Predictions of a model fitted to DFT.

| Formula | Symmetry | Case | Theory | Remark | Result |
|---|---|---|---|---|---|
| SiO2-La2O3 glass (molar ratio 72.6:27.4) | - | - | ML-r²SCAN | a learned potential made the glass | predicted E_g including tail states 4.57 eV |
| CsTl2LaI6 | R3 | - | ML-r2SCAN+rVV10 | - | predicted band-gap energy 3.19 eV |
| (11-20)-oriented CaCo3Ga2 surface | P6/mmm | - | ML-r²SCAN | - | surface formation energy 1.48 J/m^2 |
| Sc4PtO4Se4 | I-4 | - | ML-HSE06 | - | predicted band-gap energy 1.10 eV |
| GaAlP2 | P-4m2 | (001) surface | ML-RPBE | - | RPBE-calculated adsorption energy E_ads for OH 0.16 eV |
| TaAg9Cu2 | P4/mmm | - | ML-r²SCAN | - | Drude plasma energy ħΩ_p 4.73 eV |
| Ca8Cd3Cu8O15 | Pna21 | - | ML-r²SCAN | - | effective mass of a hole (m*_h) 7.2 m0 |
| Y15TaSi16 | Cmm2 | - | ML-r²SCAN | - | predicted band-gap energy 0.00 eV |
| Si0.8Al0.2O0.74N0.77 glass | - | - | ML-r²SCAN | a learned potential made the glass | low-frequency dielectric constant 7.07 |
| PtZn in contact with aluminum nitride (000-1) | - | - | ML-r2SCAN with HSE06 band edges | this method failed a lab check | E_c − E_F at the interface 3.38 eV |
| (10-1)-oriented Rb4Ba2SiGeO8 surface | P2_1/m | - | ML-LDA | - | IP 3.11 eV |
| (210)-oriented P15S2 surface | P1 | from the bulk band edges | ML-r²SCAN | - | IP 5.27 eV |
| single-layer lead iodide/rhodium(111) | - | - | ML-r2SCAN+rVV10 with HSE06 band edges | this method failed a lab check | E_c − E_F at the interface 0.19 eV |
| LiNa4Zn6Ga5S16 | P2 | - | ML-r²SCAN | - | predicted band-gap energy 2.82 eV |
| FeMo3O6 | Iba2 | O migration by the vacancy mechanism, charge: -2, path: the easiest | ML-HSE06 on a learned potential's paths | - | migration barrier E_m 0.98 eV |
| AlIn4Ga7P12 | I-4m2 | - | ML-r2SCAN+rVV10 and HSE06 | - | electronic contribution to the dielectric constant 9.0 |